About these data: all values are estimated by a machine-learned model of the named method and are neither calculated nor measured. Some random noise has been added.

We consider NiAl(110) in contact with Ti5Si3(10-10) across an interface containing 0.67 ML of B (remark: this method has passed no lab check, and failed one on pairs that react), for which the ML-r2SCAN+rVV10 relaxed film-substrate work of separation is 3.3 J/m2.
The ML-r²SCAN result for the film-substrate work of separation (including relaxation, with the impurity remaining on the surface where it is more stable) of the Pd(001)/MoO2(100) stack with an amount of S equivalent to 1.10 ML between the layers (remark: not checked against measurements) is about 0.50 J/m2.
Using ML-r2SCAN+rVV10, we find that the relaxed work of separation for a film of Ru(0001) on quartz-type GeO2(0001) with a sheet density of 1.3e15 Cl atoms per cm² at the interface (remark: this method failed a lab check: a work of adhesion's change between two substrates) is about 0.6 J/m2.
The ML-r²SCAN number for the film-substrate work of separation (including relaxation, with the impurity remaining on the surface where it is more stable) of W(110) deposited over 4.4e14 atoms/cm² of N on LaScO3(100) (remark: not checked against measurements) is 1.48 J/m2.
We consider an overlayer of Pt(001) on LiTaO3(10-10) with 1.1e15 Mg atoms per square centimetre at the buried interface (remark: not checked against measurements), for which the ML-r²SCAN relaxed work of separation (impurity left on the energetically preferred surface) is about 1.0 J/m2.
